Estimates, from a fitted model

# ML-estimated lattice parameter c [ångströms]; ML-estimated highest Γ-point phonon frequency [cm⁻¹]; ML-estimated total thermal conductivity [W/(m K)]; ML-estimated bulk modulus [GPa]
Br5Pd2Rb (No. 140) is 11.36 259 0.9 13
Nb3S6Si (No. 193) is 12.69 484 3.9 80
Ce2I3N (I41/a) is 9.85 358 1.2 29
Ce3Ni13O2 (No. 191) is 6.22 392 10 150
Ge3KNbO9 (No. 188) is 10.03 985 2.1 64
AuCaSi3 (No. 107) is 10.97 374 31 100
Cl10ORb4W2 (No. 139) is 13.52 557 0.79 17
CsLuO2 (R-3m) is 19.70 493 2.3 90